Surrogate-model predictions

{"formula": "wurtzite GaN", "case": "W substituting for Ga and the Hf_Ga substitutional defect side by side", "xc": "surrogate HSE06", "binding energy (positive if they attract) (Hf_Ga(+1) + W_Ga(+3) → Hf_Ga–W_Ga(+4)) [eV]": -1.34}
{"formula": "α-Al2O3", "sg": "R-3c", "case": "P on the Al sublattice and one C atom in place of a host O atom side by side", "xc": "ML-predicted HSE06", "defect-pair binding energy for C_O(+4) + P_Al(+2) → C_O–P_Al(+6) [eV]": -1.74}